Surrogate-model predictions

## film of hexagonal MnBi(10-10) on SiC(110) (F-43m)
ML-r2SCAN+rVV10 results
remark: this method failed a lab check: work of separation
separation work: 1.9 J m⁻²

## film of hexagonal Hf(10-11) on orthorhombic BaCl2(001)
ML-r2SCAN+rVV10 results
remark: this method failed a lab check: work of separation
separation work: 0.87 J m⁻²